Estimates for ideal, clean interfaces

estimated r2SCAN+rVV10 run on Ta2B(211)/TaB(001) interface finished: separation work = 5.4 J/m2
estimated r2SCAN+rVV10 run on Y4C5(010)/NaInS2(10-11) interface (remark: this method failed a lab check: work of separation) finished: separation work = 1.8 J/m2